- R-3m RbNdSe2 (10-14)/P-4m2 AlGaAs2 (100) [zincblende (110)]: ML-r²SCAN+rVV10 (remark: this method failed a lab check) ideal work of separation 0.5 J/m2
- Sn2BSb3O8 (space group Pna21): ML-HSE06 predicted E_gap 2.7 eV